Values estimated by a neural network for known or invented materials

formula & method & remark & work of separation [J m⁻²] \\
\hline
film of β-Mo$_2$N(001) on rhombohedral Sb(0001) & ML-r2SCAN+rVV10 & this method failed a lab check & 1.5 \\
film of cubic HfW$_2$(100) on α-Pa(101), fit 3 & ML-r2SCAN+rVV10 & this method failed a lab check & 4.5 \\
film of fcc Cu(111) on tetragonal K$_2$MgH$_4$(001) & ML-r2SCAN+rVV10 & this method failed a lab check & 0.6 \\
film of phase III KNO$_3$(11-20) on trigonal BaMg$_2$Sb$_2$(10-11) & ML-r2SCAN+rVV10 & this method failed a lab check & 0.4 \\
film of zinc-blende ZnTe(110) on mullite-type Bi$_2$Al$_4$O$_9$(001) & ML-r2SCAN+rVV10 & this method failed a lab check & 0.3 \\
P63mc BeO(10-10) on F-43m BAs(111)A, fit 2 & ML-r2SCAN+rVV10 & this method failed a lab check & 1.0 \\
film of cubic TiW(110) [bcc (110)] on trigonal Nd$_2$O$_2$Se(01-11) & ML-r2SCAN+rVV10 & this method failed a lab check & 1.8 \\
Im-3m Na(100) on Ibam SiSe2(010) & ML-r2SCAN+rVV10 & this method failed a lab check & 0.5 \\